According to ML-r2SCAN+rVV10 with HSE06 band edges, CsCl-type TmTl(111)/monoclinic HfO2(111) (remark: this method failed a lab check; 4f levels left out) has an n-type barrier height of 0.83 eV.